Estimated by a model fitted to DFT

{"compound": "InP", "space_group": "F-43m", "system": "+3 state of interstitially diffusing I, zinc-blende", "method": "surrogate r2SCAN", "migration barrier [eV]": 1.52}
{"compound": "fluorite CaF2", "system": "S on F moving with a neighbouring V_F carrying total charge -2", "method": "estimated HSE06", "migration barrier [eV]": 2.79}
{"compound": "zinc-blende CdTe", "system": "C_Te + V_Te complex in charge state -2", "method": "ML-estimated HSE06", "hopping barrier for long-range diffusion [eV]": 1.97}
{"compound": "MoS2", "system": "0 state of the Cu interstitial, bulk 2H", "method": "ML-predicted r2SCAN", "energy barrier for diffusion (excluding formation) [eV]": 0.6}
{"compound": "SiC", "system": "In interstitial in the +3 charge state, 4H", "method": "ML-estimated r2SCAN", "migration barrier [eV]": 2.28}
{"compound": "ZrO2", "space_group": "P42/nmc", "system": "Zn interstitial [0], tetragonal", "method": "surrogate HSE06", "migration enthalpy [eV]": 1.38}
{"compound": "YOF", "space_group": "R-3m", "system": "Zr substituting Y and migrating via a Y vacancy in charge state -2, rhombohedral", "method": "ML-r2SCAN", "migration barrier [eV]": 3.25}
{"compound": "BeO", "space_group": "P63mc", "system": "Mo on interstitial sites carrying total charge +2, wurtzite", "method": "ML-predicted r2SCAN", "kinetic barrier to long-range diffusion [eV]": 2.01}
{"compound": "YF3", "system": "Ga on interstitial sites with charge +1, orthorhombic", "method": "estimated r2SCAN", "migration barrier [eV]": 0.94}
{"compound": "zinc-blende AlAs", "system": "Ni(i), q = +2", "method": "ML-predicted r2SCAN", "migration barrier [eV]": 0.63}
{"compound": "polar orthorhombic HfO2", "system": "Co interstitial in charge state +2", "method": "estimated HSE06", "energy barrier for diffusion (excluding formation) [eV]": 2.81}
{"compound": "HfSiO4", "system": "Cl on the O site paired with a O vacancy, q = -1, zircon-type", "method": "estimated r2SCAN", "migration enthalpy [eV]": 4.46}
{"compound": "bixbyite Y2O3", "system": "P interstitial in the +1 charge state", "method": "ML-predicted r2SCAN", "kinetic barrier to long-range diffusion [eV]": 1.58}
{"compound": "cubic BN", "system": "+3 state of diffusing Br interstitials", "method": "ML-predicted HSE06", "energy barrier for diffusion (excluding formation) [eV]": 2.91}
{"compound": "Si", "system": "0 state of N(i), diamond-cubic", "method": "estimated r2SCAN", "migration enthalpy [eV]": 1}
{"compound": "Ga2O3", "space_group": "C2/m", "system": "interstitial W, q = +4, β-phase", "method": "estimated HSE06", "migration barrier [eV]": 1.43}
{"compound": "Y3Al5O12", "space_group": "Ia-3d", "system": "vacancy-mediated C diffusion, garnet, on O's site, paired with a vacancy of O, charge 0", "method": "ML-HSE06", "energy barrier for diffusion (excluding formation) [eV]": 1.81}
{"compound": "InGaAs2", "space_group": "P-4m2", "system": "Al(i)(+1), ordered zinc-blende", "method": "ML-predicted HSE06", "activation energy for migration [eV]": 0.94}
{"compound": "diamond", "system": "-2 state of Nb_C with a neighbouring V_C", "method": "ML-predicted HSE06", "long-range migration barrier [eV]": 8.36}
{"compound": "GaAs", "space_group": "F-43m", "system": "C hopping via vacancies, zinc-blende, on As's site, paired with a vacancy of As, charge 0", "method": "estimated HSE06", "migration enthalpy [eV]": 2.65}
{"compound": "In2O3", "space_group": "Ia-3", "system": "Ta migration by the interstitial mechanism, bixbyite, charge +4", "method": "ML-predicted HSE06", "diffusion barrier [eV]": 1.58}